Estimates, from a fitted model

# ML-estimated Young's modulus [gigapascals]; ML-estimated bulk modulus [GPa]; ML-estimated enthalpy of formation [eV/atom]; ML-estimated Debye temperature Θ_D [kelvin]; ML-estimated linear thermal expansion coefficient [10⁻⁶/K]
Zr-Ni-Sn compound Zr2.4Ni2Sn0.6 is 148 136 -0.58 315 10.2
Sn0.2Ge0.8Se (#62) is 41.6 34.4 -0.31 207 14.0
Tb-Fe-Ni compound TbFeNi2 is 108 113 -0.30 270 12.1
Zn-Fe compound Zn0.79Fe0.21 is 131 104 -0.04 331 19.3
Si0.91Ge0.09 is 147 93 -0.05 562 3.2
Fe1.3Zr0.5S0.01Sb0.19 is 178 133 -0.31 383 10.8
Se3MnON is 35.1 26.1 -0.30 204 16.6
Sb0.4As1.6O3 is 38.4 22.3 -1.38 247 27.3
Ti0.9V0.1 is 101 105 -0.01 330 10.1
europium tungsten oxide (Eu2W4O15) is 110 86 -2.62 319 6.4
Sc3SiC is 221 114 -0.88 608 8.3
Al3V4Ga is 203 142 -0.30 534 10.7
zirconium gallium carbide (Zr3GaC) is 215 133 -0.78 422 7.7
barium lithium cobalt nitride (Ba2LiCoN2) (#136) is 59 54 -0.63 246 14.9
titanium niobium carbide (Ti0.36Nb0.64C) is 504 280 -0.85 827 7.6
Ga(FeS)2 is 96 74 -0.55 330 14.0
Fe-Ni compound Fe0.9Ni0.1 is 182 146 -0.01 421 11.6
Ti-Hf compound Ti2Hf3 (#194) is 122 102 -0.04 252 6.9
Cr0.1Mo0.9O3 (Pnma) is 90 48.3 -1.90 399 17.8
Nd-Cd-Ti compound Nd2Cd13.9Ti3.1 is 79 69 -0.20 213 17.7
hafnium niobium boride (Hf0.51Nb0.49B2) is 558 269 -0.94 757 6.2
samarium strontium lutetium oxide (Sm2SrLu2O7) is 180 138 -3.71 396 9.6
Ag2Pb2Te3O12 is 91 93 -1.03 280 10.3
zinc gallium oxide (Zn3GaO) (#221) is 69 81 -0.47 251 17.7
Ti0.79V0.21C (Fm-3m) is 470 250 -0.88 908 8.2
dysprosium hafnium arsenide (Dy0.8Hf0.2As) is 143 92 -1.54 287 10.3
VC2 is 382 231 -0.15 899 6.9
vanadium carbide (V3C4) is 423 256 -0.42 897 7.4
BP2 is 221 98 -0.35 708 6.0
Zn4P6Ge12Te is 107 70 -0.19 364 6.9
titanium zirconium boride (Ti0.6Zr0.4B2) is 551 241 -1.08 1062 6.5
niobium molybdenum oxide (Nb12MoO33) is 168 151 -2.76 464 3.9